Machine-learning estimates, not calculations

crystal, space group, case, method, remark, result
monoclinic HfO2, P2_1/c, Co_{i}–N_{i} pair, ML-predicted DFT-HSE06, shallow levels aren't counted, (4+/3+) transition level below the conduction band 4.24 eV
3C-SiC, F-43m, Al on C's site next to B on C's site, ML-estimated DFT-HSE06, -, "pairing energy for n-type limit, EF = Ec (positive if bound) -0.44 eV"